{"formula": "C18H14N2O6", "sg": "P-3", "xc": "ML-r2SCAN and r2SCAN+rVV10", "clamped-ion dielectric permittivity ε(∞)": 3.11}
{"formula": "Rh(100)/1L-MoSSe (Se side down) contact", "xc": "ML-r2SCAN+rVV10", "unrelaxed work of adhesion [J m⁻²]": 1.57}
{"formula": "Eu3Dy2Si3", "sg": "Fmm2", "xc": "ML-r2SCAN meta-GGA", "modulus of elasticity in shear [GPa]": 33.5}
{"formula": "Mg2Ti4N3", "sg": "Cmc21", "case": "(110) surface", "xc": "ML-r2SCAN+rVV10", "workfunction [eV]": 3.52}